Estimates, from a fitted model

ML-estimated average atomic volume [Å³]:
W₃Cl₇ (No. 64) 25
Na₂SbH₉C₂Cl₂O₃ 12.9
Re₂N₂ClH₉ 10.2
K₂Sr₆ZrH₁₂N₁₀ 13.5
CN₅Se₅O₃F 17.0
BaCl5 29
CuLi₁₀O₃Si₆ 13.1
Cs₃TbSb₂ 47